Estimated by a model fitted to DFT

formula	theory	remark	result
R-3m PtCoO₂(0001)/P-3m1 SrMg₂N₂(0001) interface	surrogate r2SCAN+rVV10	this method failed a lab check: work of separation	work per unit area to separate the interface into two free surfaces 3.06 J/m2
P-4m2 AlInAs₂(001) [zincblende (100)]/P4/n SrBr₂(001) interface	surrogate r2SCAN+rVV10	-	work per unit area to separate the interface into two free surfaces 0.34 J/m2
I4/mcm Mo₂B(211)/I4/mmm OsAl₂(101) interface	surrogate r2SCAN+rVV10	this method failed a lab check: work of separation	work per unit area to separate the interface into two free surfaces 4.02 J/m2
P63/mmc Ta3AlC2(0001) on R32 Ni3S2(10-11)	surrogate r2SCAN+rVV10	-	work per unit area to separate the interface into two free surfaces 3.5 J/m2
P-6m2 LiPd(10-11)/I4₁md NbP(103) interface	surrogate r2SCAN+rVV10	-	work per unit area to separate the interface into two free surfaces 2.43 J/m2
Pmmn Cu3Al(001) on Fd-3m YNi2(111)	surrogate r2SCAN+rVV10	-	work per unit area to separate the interface into two free surfaces 3.29 J/m2
P-3m1 SiTe₂(0001)/P-42₁m BaSe₃(100) interface	surrogate r2SCAN+rVV10	this method failed a lab check: work of separation	work per unit area to separate the interface into two free surfaces 0.24 J/m2
P6₃/mmc C(0001)/P3₁21 Te(10-10) interface	surrogate r2SCAN+rVV10	this method failed a lab check: work of separation	work per unit area to separate the interface into two free surfaces 0.24 J/m2
P6₃/mmc AuSn(10-10)/P6₃/mmc La(0001) interface	surrogate r2SCAN+rVV10	-	work per unit area to separate the interface into two free surfaces 2.74 J/m2
Pm-3m YbIn(111)/Pm-3m TbHg(111) interface	surrogate r2SCAN+rVV10	-	work per unit area to separate the interface into two free surfaces 2.81 J/m2
Pnnm Ti₂Se(100)/Pm-3m HoRh(110) interface	surrogate r2SCAN+rVV10	-	work per unit area to separate the interface into two free surfaces 2.95 J/m2
Pm-3m BaNbO3(100) on Pmmn CuTe(001)	surrogate r2SCAN+rVV10	-	work per unit area to separate the interface into two free surfaces 1.24 J/m2
Fd-3m LaRh₂(110)/F-43m BP(110) interface	surrogate r2SCAN+rVV10	this method failed a lab check: work of separation	work per unit area to separate the interface into two free surfaces 2.94 J/m2
Pm-3m Ni₃Ge(111)/Fm-3m Xe(111) interface	surrogate r2SCAN+rVV10	this method failed a lab check: work of separation	work per unit area to separate the interface into two free surfaces 0.3 J/m2
R-3c Cr₂O₃(01-12)/Pna2₁ ZnSiN₂(010) interface	surrogate r2SCAN+rVV10	-	work per unit area to separate the interface into two free surfaces 3.36 J/m2
P-31c Ti₃O(0001)/P6₃/mcm Ta₅N₆(0001) interface	surrogate r2SCAN+rVV10	-	work per unit area to separate the interface into two free surfaces 3.13 J/m2
I4/mmm NbPd₃(001)/I4/mcm Cr₅B₃(001) interface	surrogate r2SCAN+rVV10	-	work per unit area to separate the interface into two free surfaces 5.92 J/m2
Pm-3m TmMg(100)/Fm-3m LiCl(100) interface	surrogate r2SCAN+rVV10	this method failed a lab check: work of separation	work per unit area to separate the interface into two free surfaces 0.67 J/m2
Au(001)/SnO(001)	surrogate r2SCAN+rVV10	this method failed a lab check: a work of adhesion's change between two substrates	reversible work per unit area to separate the interface into two free surfaces 1.28 J/m2
Ag(001)/OsB₂(210)	surrogate r2SCAN+rVV10	this method has passed no lab check, and failed one on pairs that react	reversible work per unit area to separate the interface into two free surfaces 2.19 J/m2
Pm-3m TmAu(111)/P6₃/mmc Tb(0001) interface	surrogate r2SCAN+rVV10	-	work per unit area to separate the interface into two free surfaces 2.57 J/m2
Fm-3m Cu(110)/P6₃/mmc NiSb(10-11) interface	surrogate r2SCAN+rVV10	-	work per unit area to separate the interface into two free surfaces 2.78 J/m2
Pm-3m VIr₃(100)/I-42m Cu₂CdSnS₄(001) interface	surrogate r2SCAN+rVV10	this method failed a lab check: work of separation	work per unit area to separate the interface into two free surfaces 2.98 J/m2
Fm-3m La(100)/Pnma Ba₃GeO(010) interface	surrogate r2SCAN+rVV10	this method failed a lab check: work of separation	work per unit area to separate the interface into two free surfaces 1.11 J/m2